* Ag0.5K0.5NbO3–BaTi0.75Hf0.25O3 heterointerface, strained to BaHf0.25Ti0.75O3 (001): an ML model of a dielectric-dependent hybrid+SOC (remark: this method failed a lab check) conduction band step from K0.5Ag0.5NbO3 to BaHf0.25Ti0.75O3 0.4 eV